Learned estimates of DFT results for real and hypothetical materials (not simulated directly):

copper cadmium gallium sulfide (CuCdGaS$_3$) (space group Cm) by ML-r2SCAN meta-GGA → m$_h$ 0.85 m0
Mo$_3$Si–amorphous HfSiO$_4$ interface by ML-r2SCAN meta-GGA (remark: a learned potential made the glass; this method failed a lab check) → metal gate effective work function 4.19 eV
LiBr(100) (Fm-3m) grown on W(100) (Im-3m), lattice match 4 by ML-r²SCAN+rVV10 (remark: this method failed a lab check) → work of separation per unit area 1.01 J/m²
Rh(111) on Ti-ended Ti2GaC(0001) (211 MAX structure) by ML-r²SCAN+rVV10 (remark: this method failed a lab check) → interface separation energy 6.19 J/m²
Fe(110)/ML GaTe junction by ML-r²SCAN+rVV10 → unrelaxed work of separation W$_{sep}$ 1.20 J/m²
a-Si–Al–Mg–O (20.1 at.% Si, 10.8 at.% Al, 6.3 at.% Mg and 62.8 at.% O) by ML-r²SCAN+rVV10 (remark: a learned potential made the glass) → tensile modulus 89 GPa
Sr$_3$WO$_5$Cl$_2$ (space group Cmcm) by ML-r2SCAN meta-GGA → predicted band gap 4.22 eV
intermetallic In$_2$Ag$_3$Pd$_2$Au$_{19}$ (space group P-3m1) by ML-r2SCAN meta-GGA → formation enthalpy -0.09 eV/atom
Al3TaS7 (space group Cmcm) by ML-r2SCAN meta-GGA → m$_h$ 0.92 m0
K$_3$YZnTe$_3$SeS$_2$ (space group Cc) by ML-r²SCAN+rVV10 → formation enthalpy -1.25 eV/atom
MgZnCo4Sn2Se8 (space group I-4), Ni on Mg's site by ML-DD-RSH-CAM (remark: further charges may be stable) → trap level E$_t$ − E$_v$ (+/0) 0.48 eV
palladium mercury chloride (PdHg$_2$Cl$_6$) (space group Cmc2$_1$) by ML-r²SCAN+rVV10 (remark: without LO-TO splitting) → highest Γ-point phonon frequency 344 cm⁻¹
titanium tantalum zinc arsenide (TiTaZn$_2$As$_2$) (space group P4mm) by ML-r2SCAN meta-GGA → bulk modulus K 128 GPa
a-Hf–Mg–Lu–O (24.8 at.% Hf, 6.9 at.% Mg, 4.7 at.% Lu and 63.6 at.% O) by ML-r²SCAN+rVV10 (remark: a learned potential made the glass) → tensile modulus 143 GPa
BaSr$_3$HfSnO$_7$S (space group C2/m), sulfur diffusion via vacancies, ion charge: 1, path: the easiest by ML-HSE06 on a learned potential's paths → migration barrier E$_m$ 2.01 eV
Au$_3$Te$_6$Se$_4$ (space group P-1) by ML-HSE06+D3 → formation enthalpy 0.01 eV/atom
Cs6Zr3CrCo8O24 (space group Cmc21) by ML-r²SCAN+U → m$_h$ 16.6 m0
a-Ti–Si–Al–O (14.5 at.% Ti, 12.8 at.% Si, 7.3 at.% Al and 65.5 at.% O) by ML-r2SCAN meta-GGA (remark: a learned potential made the glass) → predicted gap with tail states 3.02 eV
Tl(0001)/cubic perovskite-type KMgF$_3$(110) by ML-r²SCAN+rVV10 (remark: this method failed a lab check) → interface separation energy 0.32 J/m²
V2AlC (space group P63/mmc), (0001) surface by an ML model of the study of adsorption in HSE06 (starting from r²SCAN+rVV10's structures) → HSE06 adsorption energy of H -1.29 eV
junction between InP and Zn$_x$Mg$_{1-x}$Se (x = 0.4375) on GaSb(001) by ML-HSE06 + SOC (remark: this method failed a lab check) → E$_v$(InP) - E$_v$(Zn$_{0.4375}$Mg$_{0.5625}$Se) 0.83 eV
2L-NbTiTe$_4$ by ML-r²SCAN+rVV10 (remark: this method failed a lab check) → separation energy per unit area 0.372 J/m²
a-Mg–Ti–Si–O (14.1 at.% Mg, 12.5 at.% Ti, 11.4 at.% Si and 62 at.% O) by ML-r2SCAN meta-GGA (remark: a learned potential made the glass) → formation energy per atom (ΔE$_f$) -2.98 eV/atom
BaTe(100) (Fm-3m)/SrS$_2$(112) (I4/mcm) heterojunction, lattice match 4 by ML-r²SCAN+rVV10 with HSE06 band edges → E$_v$(BaTe) - E$_v$(SrS$_2$) -0.14 eV